Approximate values from a learned model for real and hypothetical materials (not calculations)

Crystal & Symmetry & Case & Theory & Remark & Result \\
\hline
La2ThSiON4 & I4/mcm & (101) surface & ML-r2SCAN meta-GGA & - & ionization potential (IP) 4.24 eV \\
AlAs0.4375Sb0.5625/In0.6875Al0.3125P on InP(001) & - & - & ML-HSE06 with spin–orbit coupling & this method failed a lab check & conduction band step from AlAs₀.₄₃₇₅Sb₀.₅₆₂₅ to In₀.₆₈₇₅Al₀.₃₁₂₅P -0.20 eV \\